Y₉Mg₄Cu₁₂Ge₅ (#71) was studied in ML-r2SCAN, where its ρ × λ (worst axis) equals 43 ×10⁻¹⁶ Ω m².

Ca₆LaW₈Au₇ (#160) was studied in ML-r2SCAN, where its ρ × λ (worst axis) equals 59 ×10⁻¹⁶ Ω m².

Within ML-r2SCAN, ScNi₂RhGa₄ (#166) is found to have a ρ × λ (worst axis) of 24 ×10⁻¹⁶ Ω m².

Al₂IrZn₁₆ (#160) was studied in ML-r2SCAN, where its ρ × λ (worst axis) equals 20 ×10⁻¹⁶ Ω m².

Within ML-r2SCAN, Sc₂PtGa₃Al₄ (#10) is found to have a ρ × λ (worst axis) of 40 ×10⁻¹⁶ Ω m².

Within ML-r²SCAN+rVV10, Co2Te (P-3m1) is found to have a ρ × λ (worst axis) of 70 ×10⁻¹⁶ Ω m².

Within ML-r²SCAN+rVV10, La4SiPBi2 (Cm) is found to have a ρ × λ (worst axis) of 65 ×10⁻¹⁶ Ω m².

Ta₂Ti₃Pt (#166) was studied in ML-r2SCAN, where its ρ × λ (worst axis) equals 20 ×10⁻¹⁶ Ω m².

Y2Al3Si2 (C2/m) was studied in ML-r2SCAN, where its ρ × λ (worst axis) equals 23 ×10⁻¹⁶ Ω m².

Within ML-r²SCAN+rVV10, SrAlSn (#62) is found to have a ρ × λ (worst axis) of 41 ×10⁻¹⁶ Ω m².

Within ML-r2SCAN, Ga₄Rh₅Zn (#123) is found to have a ρ × λ (worst axis) of 25 ×10⁻¹⁶ Ω m².

CaCu₈Te₆ (#2) was studied in ML-r²SCAN+rVV10, where its ρ × λ (worst axis) equals 105 ×10⁻¹⁶ Ω m².